a-Al₂O₃–SiO₂–Y₂O₃ (52.8 mol% Al₂O₃, 40 mol% SiO₂, 7.2 mol% Y₂O₃) / ML-r²SCAN (remark: a learned potential made the glass) / static dielectric constant 8.0
lanthanum indium rhodium oxide (LaIn₂RhO₆) (No. 146) / ML-r2SCAN+U and HSE06 / electronic permittivity 4.87
Cs (100) on top of AuI (001) / ML-r2SCAN+rVV10 with HSE06 band edges (remark: this method failed a lab check) / electron barrier 0.81 eV
Co-Pt-Ga compound CoPt₆Ga (No. 123) / ML-r²SCAN / predicted band gap 0.00 eV
amorphous Zr56Hf27Si17 oxide / ML-r2SCAN+rVV10 (remark: a learned potential made the glass) / Young's modulus 127 GPa
P63mc AlN(10-10) on P63mc CdSe(11-20) / ML-r2SCAN+rVV10 with HSE06 band edges / valence offset (film less substrate) -1.19 eV
cesium titanium fluoride (Cs₃TiF₇) (No. 127), (2 0 1) slab, from the bulk band edges / ML-HSE / ionization potential 7.34 eV
CaNb₂O₄ (010) with a Cs₂O (0001) overlayer / ML-r2SCAN+rVV10 with HSE06 band edges / valence offset (film less substrate) -1.41 eV
vanadium diboride (No. 191), (0001) slab / ML-RPBE / adsorption energy of O by RPBE -1.76 eV
amorphous Si7Te93 / ML-r2SCAN+D3 (remark: a learned potential made the glass) / formation energy 0.10 eV/atom
cesium silver tantalum sulfide (Cs₂AgTaS₄) (No. 70), W-for-Ta substitution / ML-r2SCAN+rVV10 with HSE06 band edges (remark: further charges may be stable) / transition level above valence band (0/-1) 3.15 eV
CdTe bilayer / ML-r2SCAN+rVV10 (remark: this method failed a lab check) / work of separation 0.273 J/m²
indium titanium nitride (In₂Ti₆N₇) (No. 166), (101̄4) slab / ML-RPBE / adsorption energy of OH by RPBE -1.03 eV
technetium(IV) oxide (No. 136), (1 0 0) slab / ML-r²SCAN / work function 5.97 eV
indium boride (InB₇) (No. 74), (1 0 0) slab / ML-r2SCAN+rVV10 / surface energy 2.08 J/m²
Sr₂SnGeSe₄ (No. 10), (0 0 1) slab / ML-r2SCAN+rVV10 / surface energy 0.41 J/m²
crystalline Ta3Co on amorphous HfO2 with 4.5 O/nm² between them / ML-r²SCAN (remark: a learned potential made the glass; this method failed a lab check) / effective work function 3.97 eV
zinc zirconium oxide (Zn₂Zr₃O₈) (No. 12), (1 0 0) slab / an ML model of the study of adsorption in HSE06+D4 (starting from r2SCAN's structures) / adsorption energy of F by HSE06+D4 2.31 eV
NaLi7Tl16Fe8F48 (Cm) / ML-r²SCAN / electronic permittivity 3.13
yttrium thulium scandium oxide (Y₆TmSc₃O₁₅) (No. 43) / ML-HSE / electronic permittivity 3.65
strontium yttrium telluride (SrY₃Te₄) (No. 139) / ML-r2SCAN+rVV10, from the Fermi surface / mean plasma frequency 4.46 eV
rubidium sodium silver phosphide (RbNaAgP) (No. 11) / ML-HSE / predicted band gap 1.52 eV
calcium zinc silicide (Ca₂ZnSi₂) (No. 12), (1 0 0) slab / ML-r²SCAN / surface energy 0.91 J/m²
a-Si₀.₆₁Sr₀.₃₉O₁.₂₁N₀.₂₇ / ML-r2SCAN with HSE06's shift (remark: a learned potential made the glass; this method failed a lab check) / predicted Tauc gap 5.27 eV